An isolated Rh solute atom in iridium (Ir) (Fm-3m, no. 225) was studied in ML-DFT-r2SCAN, where its heat of solution from its element equals -0.09 eV.
BaGa2Se2Te2 (Cccm, no. 66) was studied in ML-DFT-HSE06, where its estimated band gap equals 1.81 eV.
The (10-11) surface plane of HOTi3 (R-3, no. 148) was studied in an ML model of the study of adsorption in HSE06 (starting from r²SCAN's structures), where its adsorption energy of N by HSE06 equals -3.03 eV.
A substitutional yttrium impurity at the barium site (YBa) in BaMgP4Si2 (I-4, no. 82) (in the growth regime where the defect forms most readily) was studied in ML-r²SCAN with HSE06 band edges (remark: further charges may be stable), where its formation energy with Fermi level in mid gap equals 0.98 eV.
The (010) surface plane of GeSi7V4 (P-1, no. 2) was studied in ML-DFT-r2SCAN, where its work function equals 4.26 eV.
IrNb8 (I4/mmm, no. 139) was studied in ML-DFT-r2SCAN, where its energy of formation equals -0.19 eV/atom.
Within ML-r²SCAN+rVV10 with HSE06 band edges, a substitutional promethium impurity at the samarium site (PmSm) in NaSe2Sm (R-3m, no. 166) (remark: further charges may be stable; 4f levels left out) is found to have a transition level above valence band (0/-1) of 2.79 eV.
Within an ML model of a dielectric-dependent hybrid + spin-orbit coupling, the LaSc0.75Al0.25O3/Ag0.5K0.5NbO3 interface on SrTiO3(001) (remark: this method failed a lab check) is found to have an electron barrier from the first layer into the second of -3.36 eV.